Estimated by a model fitted to DFT

[ML-predicted r²SCAN+rVV10] YSi (001)/CoSi₂ (110) interface: work of separation = 2.61 J/m^2
[ML-predicted r²SCAN+rVV10] La (111)/CaMoO₄ (001) (scheelite type) interface (remark: this method failed a lab check: a work of adhesion's change between two substrates): work of separation = 1.86 J/m^2